Machine-learning estimates, not calculations

Compound & Functional & W$_{sep}$ [J/m2] \\
\hline
film of rhombohedral PtTe(0001) on orthorhombic W$_2$C(111) & ML-predicted r2SCAN+rVV10 & 2 \\